Estimates for ideal, clean interfaces

surrogate r²SCAN+rVV10 gives Fd-3m ZnAl2O4(111) on C2/c Ta2O5(110) a work of interfacial separation of 2 J m⁻².
surrogate r²SCAN+rVV10 predicts that P-31m Ta2N(11-2-1) on P-62m Pd2Si(11-21) has a work of interfacial separation of 3.6 J m⁻².
surrogate r²SCAN+rVV10 gives cubic FeCo(110) grown on orthorhombic Ba<sub>2</sub>ZnAs<sub>2</sub>(110) (remark: this method failed a lab check: work of separation) a work of interfacial separation of 1.2 J m⁻².
surrogate r²SCAN+rVV10 gives Fm-3m Co2FeAl(110) on Pm-3m SrTl(110) a work of interfacial separation of 2.2 J m⁻².
surrogate r²SCAN+rVV10 predicts that L12 NbRh<sub>3</sub>(111) grown on trigonal SiO<sub>2</sub>(10-10) (remark: this method failed a lab check: work of separation) has a work of interfacial separation of 3.1 J m⁻².
surrogate r²SCAN+rVV10 gives tetragonal SnO<sub>2</sub>(100) grown on cubic KBr(110) a work of interfacial separation of 0.7 J m⁻².
surrogate r²SCAN+rVV10 predicts that cubic LaB<sub>6</sub>(111) grown on palmierite-type Ba<sub>3</sub>V<sub>2</sub>O<sub>8</sub>(0001) (remark: this method failed a lab check: work of separation) has a work of interfacial separation of 0.8 J m⁻².
surrogate r²SCAN+rVV10 gives rhombohedral Bi(0001) grown on hexagonal Sc<sub>2</sub>O<sub>2</sub>S(0001) (remark: this method failed a lab check: work of separation) a work of interfacial separation of 0.3 J m⁻².
surrogate r²SCAN+rVV10 predicts that cubic YIr<sub>2</sub>(111) grown on hexagonal Hf<sub>5</sub>Si<sub>3</sub>(0001) has a work of interfacial separation of 4.8 J m⁻².
surrogate r²SCAN+rVV10 gives rhombohedral RbLuS<sub>2</sub>(0001) grown on cubic Si(111) a work of interfacial separation of 0.5 J m⁻².
surrogate r²SCAN+rVV10 gives I41/amd Mo2N(101) on Cmcm ZrSi2(010) a work of interfacial separation of 4.9 J m⁻².
surrogate r²SCAN+rVV10 predicts that hexagonal Zr<sub>5</sub>Si<sub>3</sub>(10-10) grown on hexagonal WSe<sub>2</sub>(0001) (remark: this method failed a lab check: work of separation) has a work of interfacial separation of 1.5 J m⁻².
surrogate r²SCAN+rVV10 predicts that a film of CoAl(110) on TiC(110) (remark: this method has passed no lab check, and failed one on pairs that react) has a work of separation (WoS) of 4.1 J m⁻².
surrogate r²SCAN+rVV10 gives tetragonal Ga<sub>2</sub>Te<sub>5</sub>(101) grown on orthorhombic Sr<sub>2</sub>Sn(001) a work of interfacial separation of 1.2 J m⁻².
surrogate r²SCAN+rVV10 gives Pnma GdAlO3(100) on P3221 SiO2(10-10) a work of interfacial separation of 3.2 J m⁻².
surrogate r²SCAN+rVV10 gives P6/mmm NbAu2(11-20) on Fm-3m Li2S(110) (remark: this method failed a lab check: work of separation) a work of interfacial separation of 1.4 J m⁻².